Output of a DFT surrogate for real and hypothetical materials (not simulated directly).

At the ML-r2SCAN level, an Al₃Zr electrode on amorphous HfSiO₄ (remark: a learned potential made the glass; this method failed a lab check) shows an effective work function (EWF) of 3.88 eV.

At the ML-r2SCAN level, an Os₃Cu electrode on amorphous Al₂O₃ (remark: a learned potential made the glass; this method failed a lab check) shows an effective work function (EWF) of 4.42 eV.

According to ML-r2SCAN, crystalline MoW on amorphous HfO2 with 7 O/nm² between them (remark: a learned potential made the glass; this method failed a lab check) has an effective work function (EWF) of 4.33 eV.

According to ML-r2SCAN, a Mn₃Ti electrode on amorphous Al₂O₃, interfacial oxygen 7 nm⁻² (remark: a learned potential made the glass; this method failed a lab check) has an effective work function (EWF) of 4.70 eV.

At the ML-r2SCAN level, a Cu₃W electrode on amorphous SiO₂ (remark: a learned potential made the glass; this method failed a lab check) shows an effective work function (EWF) of 4.02 eV.

According to ML-r2SCAN, a crystalline Ti₃AlC₄ electrode on amorphous ZrO₂ (remark: a learned potential made the glass; this method failed a lab check) has an effective work function (EWF) of 3.66 eV.

At the ML-r2SCAN level, a crystalline AgTa electrode on amorphous Al₂O₃, interfacial oxygen 7 nm⁻² (remark: a learned potential made the glass; this method failed a lab check) shows an effective work function (EWF) of 4.54 eV.

According to ML-r2SCAN, a crystalline V₃NbC₄ electrode on amorphous ZrO₂, interfacial oxygen 4.5 nm⁻² (remark: a learned potential made the glass; this method failed a lab check) has an effective work function (EWF) of 3.87 eV.

According to ML-r2SCAN, a crystalline Hf₃NbN₄ electrode on amorphous ZrO₂, interfacial oxygen 4.5 nm⁻² (remark: a learned potential made the glass; this method failed a lab check) has an effective work function (EWF) of 4.04 eV.

According to ML-r2SCAN, a Be₃Tl electrode on amorphous ZrO₂, interfacial oxygen 4.5 nm⁻² (remark: a learned potential made the glass; this method failed a lab check) has an effective work function (EWF) of 3.65 eV.

At the ML-r2SCAN level, an IrTi electrode on amorphous HfO₂, interfacial oxygen 2 nm⁻² (remark: a learned potential made the glass; this method failed a lab check) shows an effective work function (EWF) of 4.12 eV.

According to ML-r2SCAN, a RhZr electrode on amorphous Al₂O₃ (remark: a learned potential made the glass; this method failed a lab check) has an effective work function (EWF) of 3.81 eV.

According to ML-r2SCAN, crystalline Ti3ScN4 on amorphous Al2O3 with 7 O/nm² between them (remark: a learned potential made the glass; this method failed a lab check) has an effective work function (EWF) of 5.46 eV.

According to ML-r2SCAN, a crystalline W₃Cr electrode on amorphous ZrO₂ (remark: a learned potential made the glass; this method failed a lab check) has an effective work function (EWF) of 3.97 eV.

At the ML-r2SCAN level, a Ba₃Ti electrode on amorphous Al₂O₃ (remark: a learned potential made the glass; this method failed a lab check) shows an effective work function (EWF) of 3.27 eV.

According to ML-r2SCAN, a crystalline W₃AlC₄ electrode on amorphous Al₂O₃, interfacial oxygen 4.5 nm⁻² (remark: a learned potential made the glass; this method failed a lab check) has an effective work function (EWF) of 4.31 eV.